Within ML-r²SCAN+rVV10 with HSE06 band edges, the face-centered cubic Al(100)/cubic SnF3(111) interface, fit 2 (remark: this method failed a lab check) is found to have an electron barrier of 0.86 eV.